Estimates, from a fitted model

For each compound: ML-estimated mean atomic volume [Å³]; ML-estimated shear modulus [GPa]
vanadium zinc boride (V₂ZnB₂) (Cmmm) is 10.3 149
Pr2MnAg2F10 is 14.2 26.8
Li2Sm6Sn7 is 26 34.3
dysprosium nickel germanide (DyNi₃Ge₂) is 14.8 55
VLiO₂F₂ is 11.3 27.6
silver indium titanium selenide (AgIn₁.₁Ti₀.₉Se₄) (Fd3̄m) is 25 15.2
copper nickel oxide (Cu₂NiO₄) is 9.9 48.9
Mg₂Sb₀.₉₅As₀.₀₅N₃ (Cmc2₁) is 13.3 64
C3MnN3ORb is 18.1 11.9
intermetallic SrLaAl₄ is 24 37.1
Te₂C₄Se is 22 7.1
rubidium nickel sulfide (Rb₂Ni₂S₃) is 25 13.5
Rb2LiYBr6 is 33 9.0
PtRhNi2 (Cmcm) is 12.8 84
CeSmTiCl3O13 is 14.6 23.1
tantalum bismuth fluoride (TaBiF₈) is 15.3 16.4
Mo₃Rb₂SeO₁₂ is 15.6 18.0
Lu₂B₄Rh₅ is 12.7 101
Eu2PO2 is 18.5 41.1
As3O4I5Cl4 is 28 6.5
calcium lithium magnesium silicide (CaLi₂Mg₂Si₂) is 20 35.7
intermetallic Tb₂Zn is 26 24.8
Ga2Ge2Te15B12Nb12 is 18.5 45.5
KHNiGe₃O₈ is 13.0 35.2
LiInCl4 is 25 7.9
europium lead sulfide (EuPbS₃) is 24 24.5
KSmBaTe3 is 38 15.2
intermetallic AlCo₄Yb is 13.8 54
Au2AsH12C4Cl5 is 14.3 4.19
Cs₄TlTe₂N₂H₃S is 29 6.8
intermetallic InAu (Pm3̄m) is 21 17.7
Mn₃SO₆ is 12.4 34.4